# Machine-learning estimates for real and hypothetical materials (not calculations)

tetragonal ThZn₈Cu₁₆Ge₇S₃₂ (No. 111) was studied in ML-r2SCAN+rVV10, where its mh* equals 1.19 mₑ.

1L ZrNCl on a NbSe₂ electrode was studied in ML-r2SCAN+rVV10, where its work of adhesion W_adh for rigid separation equals 0.23 J/m^2.

Within ML-r2SCAN+rVV10, the (11-20) surface of Mg3HgTe4 (R3m) is found to have an IP of 5.69 eV.

Within ML-r²SCAN, amorphous Si₀.₈₃Sr₀.₁₇O₀.₉N₀.₆₂ (remark: a learned potential made the glass) is found to have an εs of 7.6.

Within ML-r²SCAN, a (10-17) slab of rhombohedral chromium aluminum carbide (Cr₅Al₂C₃) (No. 166) is found to have a surface energy σ of 1.93 J/m^2.

Cd2ZrVO6 (C2/c) was studied in ML-r2SCAN+U, where its mh* equals 7.7 mₑ.

A (3-1-21) slab of rhombohedral potassium niobium oxide (K₈Nb₆O₁₉) (No. 148) was studied in ML-r²SCAN, where its IP equals 5.13 eV.

Within ML-HSE, substitutional F on the Se site (F_Se) in monoclinic scandium(III) selenide (No. 12) (remark: further charges may be stable) is found to have a (0/+) charge transition level above the VBM of 1.40 eV.

MoPt2Si3 on InAlAs2(110) was studied in ML-r²SCAN, where its interface energy equals 0.81 J/m^2.

Within ML-HSE, BaGa4O7 (C2/c) is found to have an estimated energy band gap of 4.34 eV.

Within ML-r2SCAN+rVV10, monoclinic Pb₂BiVC₃O₉ (No. 14) is found to have an estimated energy band gap of 1.14 eV.

Ca0.5Pb0.5GeO3/KTaO3 on SrTiO3(001) was studied in an ML model of a dielectric-dependent hybrid + spin-orbit coupling (remark: this method failed a lab check), where its CBO (KTaO₃ relative to Ca₀.₅Pb₀.₅GeO₃) equals 1.15 eV.

rhombohedral BaGeF₆(10-10) with a trigonal Te(10-10) overlayer was studied in ML-r2SCAN+rVV10 (remark: this method failed a lab check), where its interface separation energy equals 0.20 J/m^2.

Within ML-r2SCAN+D3, amorphous Ge45Si9Te31Se15 (remark: a learned potential made the glass) is found to have a per-atom formation energy of 0.02 eV atom⁻¹.

orthorhombic NbSeO₃Cl (No. 62) (T/K = 300) was studied in ML-r²SCAN, where its lattice contribution to thermal conductivity in the isotopically pure limit equals 2.42 W m-1 K-1.

hexagonal Ge₃B₃O₉N (No. 188) was studied in ML-r²SCAN, where its shear elastic modulus equals 30.8 GPa.